Estimated by a model fitted to DFT

surrogate r2SCAN+rVV10 run on Sr(001) on MgGa2O4(001) (spinel structure) (remark: this method failed a lab check: a work of adhesion's change between two substrates) finished: work of separation = 1.18 J/m²
surrogate r2SCAN+rVV10 run on P63/mmc Mo2GaC(0001) on I-42d SiO2(001) (remark: this method failed a lab check: work of separation) finished: work of separation = 2.55 J/m²
surrogate r2SCAN+rVV10 run on film of SrO (100) on Cs2ZrCl6 (100) finished: work of separation = 0.22 J/m²
surrogate r2SCAN+rVV10 run on F-43m TiCoSb(100) on Fmmm Rb2P3(111) finished: work of separation = 1.14 J/m²
surrogate r2SCAN+rVV10 run on film of LaMg2 (111) on Mo (100) finished: work of separation = 3.05 J/m²
surrogate r2SCAN+rVV10 run on film of MnPt (101) on LuPd (110) finished: work of separation = 3.03 J/m²
surrogate r2SCAN+rVV10 run on I-42m Cu2HgGeS4(110) on P21/m HfSe3(10-1) finished: work of separation = 0.42 J/m²
surrogate r2SCAN+rVV10 run on InTaO4 (−111) covered by Sr (111) (remark: this method failed a lab check: a work of adhesion's change between two substrates) finished: work of separation = 2.58 J/m²
surrogate r2SCAN+rVV10 run on film of Nb2Se (001) on Y3GaO6 (110) (remark: this method failed a lab check: work of separation) finished: work of separation = 1.13 J/m²
surrogate r2SCAN+rVV10 run on W-terminated WC (0001) covered by NiAl (110) (remark: this method has passed no lab check, and failed one on pairs that react) finished: work of separation = 4.41 J/m²
surrogate r2SCAN+rVV10 run on film of Hf3AlN (021) on WC (10-10) finished: work of separation = 5.03 J/m²
surrogate r2SCAN+rVV10 run on film of HoRh (100) on Fe2B (001) finished: work of separation = 4.44 J/m²
surrogate r2SCAN+rVV10 run on Ta2B (101) covered by Ce (001) (remark: this method has passed no lab check, and failed one on pairs that react) finished: work of separation = 3.43 J/m²
surrogate r2SCAN+rVV10 run on film of PrPt2 (100) on NaScO2 (0001) (remark: this method failed a lab check: work of separation) finished: work of separation = 1.41 J/m²
surrogate r2SCAN+rVV10 run on film of YRh2 (100) on Sb2Te (0001) finished: work of separation = 2.52 J/m²
surrogate r2SCAN+rVV10 run on film of Ti3AlN (110) on Y2C3 (110) finished: work of separation = 4.11 J/m²
surrogate r2SCAN+rVV10 run on film of Ag2F (01-11) on Na2S (110) (remark: this method failed a lab check: work of separation) finished: work of separation = 1.23 J/m²
surrogate r2SCAN+rVV10 run on P6/mmm TaB2(10-12) on P63/mmc C(0001) finished: work of separation = 1.01 J/m²
surrogate r2SCAN+rVV10 run on film of fcc Co (100) on TaAs (001) finished: work of separation = 5.25 J/m²
surrogate r2SCAN+rVV10 run on film of ErNiSb (110) on Sr2GeSe4 (010) finished: work of separation = 1.13 J/m²
surrogate r2SCAN+rVV10 run on film of Ta4N5 (100) on NbGe2 (10-11) finished: work of separation = 2.19 J/m²
surrogate r2SCAN+rVV10 run on film of Ta3S2 (010) on ZrTe (10-10) finished: work of separation = 0.27 J/m²
surrogate r2SCAN+rVV10 run on Pm-3m TmMg(100) on Fm-3m LuN(100) (remark: this method failed a lab check: work of separation) finished: work of separation = 1.86 J/m²
surrogate r2SCAN+rVV10 run on HfSiO4 (100) covered by TiAl (101) (remark: this method failed a lab check: a work of adhesion's change between two substrates) finished: work of separation = 1.24 J/m²